Learned estimates of DFT results for possibly hypothetical materials (not first-principles results):

[ML-r2SCAN] MgSe [Pm-3n], (110) surface: surface energy σ = 0.33 J/m^2
[ML-r2SCAN] RaLaCuS3 [Pnma], (101) surface: surface energy σ = 0.56 J/m^2
[ML-r2SCAN] CaRh6Si3As [P-6m2], (10-11) surface: surface energy σ = 1.80 J/m^2
[ML-r2SCAN] Ca3AlAs3 [C2], (100) surface: surface energy σ = 0.62 J/m^2
[ML-r2SCAN+rVV10] MgBeI4 [P21/c], (011) surface: surface energy σ = 0.15 J/m^2
[ML-r2SCAN] Hf2NbMn8Al [P3m1], (0001) surface: surface energy σ = 2.13 J/m^2
[ML-r2SCAN] Sr2LaCu4O8 [Cmmm], (110) surface: surface energy σ = 1.07 J/m^2
[ML-PBEsol] K2SiNi2Pt8Rh6 [P-6m2], (0001) surface: surface energy σ = 0.47 J/m^2
[ML-r2SCAN+rVV10] CeTh2U2Tl9Se20 [P21], (001) surface: surface energy σ = 0.29 J/m^2
[ML-r2SCAN] FeSn3 [Cmce], (201) surface: surface energy σ = 0.60 J/m^2
[ML-r2SCAN] YZrSi4 [P6/mmm], (11-24) surface: surface energy σ = 1.09 J/m^2
[ML-r2SCAN] Mo3Sn [P4/nmm], (100) surface: surface energy σ = 2.00 J/m^2
[ML-r2SCAN] ScAsTe [P-3m1], (0001) surface: surface energy σ = 0.08 J/m^2
[ML-r2SCAN] CaLaCuIn [F-43m], (110) surface: surface energy σ = 0.76 J/m^2
[ML-r2SCAN] K2PbZrSe4 [C2/c], (310) surface: surface energy σ = 0.27 J/m^2
[ML-r2SCAN] MgBe3Te4 [I-42m], (110) surface: surface energy σ = 0.37 J/m^2